Task: estimate the ML-r2SCAN with HSE06 band edges result for LaSe on ZnSe(001) (remark: this method failed a lab check).
Answer: n-type barrier height 0.81 eV